Formula  Symmetry  Theory  Luminous transmittance T_lum for a 10 nm thin film [%]
Ca₂Pt  I4/mcm  ML-r²SCAN+rVV10  50.3